Surrogate-model predictions for possibly hypothetical materials (not simulated directly).

When trigonal Lu2ONF (P3m1, no. 156) is calculated with ML-r²SCAN, the electron band mass is 0.80 mₑ.
When the interface between CuZn (110) and Al2O3 (01−12) (corundum structure) is calculated with ML-r2SCAN+rVV10 with HSE06 band edges, the Schottky barrier height for electrons is 4.01 eV.